* Ba₂Cu(SbO₄)₂ (space group C2/m, #12), at 300 K: ML-r2SCAN meta-GGA isotopically pure lattice thermal conductivity 4 W/mK
* amorphous TaYO4 on Si3Ge: ML-r2SCAN with hybrid band edges (remark: a learned potential made the glass; this method failed a lab check) conduction-band edge of the insulator above that of the semiconductor 1.4 eV